Estimates from a network trained on simulations for real and hypothetical materials (not first-principles results)

Calculations on BaH4P2O6 in P-1 with ML-r²SCAN + SOC yield a conduction-band spin splitting of 0.0 meV.